Machine-learning estimates, not calculations

We ran estimated r2SCAN+rVV10 on the Cmcm zirconium disilicide (021)/Pm-3m TbZn(111) interface and found that its ideal work of separation (W_sep) is 2.64 J m-2.
We ran estimated r2SCAN+rVV10 on the P42/ncm gold(I) bromide (001)/Cmcm Sr3Sn2O7(100) interface and found that its ideal work of separation (W_sep) is 0.35 J m-2.
We ran estimated r2SCAN+rVV10 on Fd-3m PrPt2(100) on I4/mmm BaO2(001) (remark: this method failed a lab check: work of separation) and found that its ideal work of separation (W_sep) is 2.11 J m-2.
When the P4/mmm Ba2Nb5O9(001)/Pm-3m praseodymium hexaboride (111) interface is calculated with estimated r2SCAN+rVV10, the ideal work of separation (W_sep) is 1.13 J m-2.
We ran estimated r2SCAN+rVV10 on the P63/mcm Zr5Ge3(10-10)/Pm-3m ZrRu(110) interface and found that its ideal work of separation (W_sep) is 4.02 J m-2.
When Fm-3m Pb(111) on Pnma BaCu2Se2(001) is calculated with estimated r2SCAN+rVV10 (remark: this method failed a lab check: work of separation), the ideal work of separation (W_sep) is 1.12 J m-2.
We ran estimated r2SCAN+rVV10 on the Im-3m niobium(110)/P63/mmc barium nickelate (11-20) interface (remark: this method failed a lab check: work of separation) and found that its ideal work of separation (W_sep) is 4.73 J m-2.
When the I-42m V3S(110)/Pnnm tetraindium tritelluride (010) interface is calculated with estimated r2SCAN+rVV10 (remark: this method failed a lab check: work of separation), the ideal work of separation (W_sep) is 0.9 J m-2.
When the Fm-3m cobalt(111)/P63mc indium nitride (0001)A interface is calculated with estimated r2SCAN+rVV10 (remark: this method failed a lab check: work of separation), the ideal work of separation (W_sep) is 2.91 J m-2.
When I4/mmm In(001) on P-6m2 MoP(10-11) is calculated with estimated r2SCAN+rVV10, the ideal work of separation (W_sep) is 2.33 J m-2.
When P4/nmm PaAs2(001) on Pm-3m CsPbBr3(100) is calculated with estimated r2SCAN+rVV10 (remark: this method failed a lab check: work of separation), the ideal work of separation (W_sep) is 0.92 J m-2.
When the Fm-3m gold(111)/Fm-3m calcium selenide (100) interface is calculated with estimated r2SCAN+rVV10 (remark: this method failed a lab check: work of separation), the ideal work of separation (W_sep) is 0.82 J m-2.
We ran estimated r2SCAN+rVV10 on Pm-3m TbMg(111) on Fm-3m Au(111) and found that its ideal work of separation (W_sep) is 3.06 J m-2.
We ran estimated r2SCAN+rVV10 on the Pnma strontium stannate (001)/Pna21 bismuth indate (010) interface and found that its ideal work of separation (W_sep) is 2.55 J m-2.
When the Pn-3m silver oxide (100)/P-3m1 lanthanum oxide (0001) interface is calculated with estimated r2SCAN+rVV10, the ideal work of separation (W_sep) is 1.02 J m-2.
We ran estimated r2SCAN+rVV10 on Pm-3m ScPt(110) on P-4m2 AlGaAs2(100) [zincblende (110)] (remark: this method failed a lab check: work of separation) and found that its ideal work of separation (W_sep) is 1.95 J m-2.
When P63/mmc Nb2AlC(0001) on P4/mmm NbIr(100) is calculated with estimated r2SCAN+rVV10, the ideal work of separation (W_sep) is 5.61 J m-2.
We ran estimated r2SCAN+rVV10 on the P-6m2 molybdenum monocarbide (10-10)/F-43m HfPdSn(100) interface (remark: this method failed a lab check: work of separation) and found that its ideal work of separation (W_sep) is 3.27 J m-2.
We ran estimated r2SCAN+rVV10 on Fm-3m ScSb(100) on P4/mmm MnPt(101) and found that its ideal work of separation (W_sep) is 2.19 J m-2.
When the P4/mmm titanium aluminide (101)/Pm-3m PdCu3(100) interface is calculated with estimated r2SCAN+rVV10, the ideal work of separation (W_sep) is 3.79 J m-2.
We ran estimated r2SCAN+rVV10 on the P42/mnm magnesium fluoride (100)/P-3m1 thulium oxysulfide (01-11) interface and found that its ideal work of separation (W_sep) is 0.77 J m-2.
When the P4/mbm Mo3B2(100)/Pnnm platinum digermanide (101) interface is calculated with estimated r2SCAN+rVV10, the ideal work of separation (W_sep) is 3.74 J m-2.
We ran estimated r2SCAN+rVV10 on Pm-3m LuMg(110) on Pnma MoGe2(001) and found that its ideal work of separation (W_sep) is 3.18 J m-2.
We ran estimated r2SCAN+rVV10 on the I4/m Hf5Te4(110)/Pnma IrGe(011) interface and found that its ideal work of separation (W_sep) is 1.86 J m-2.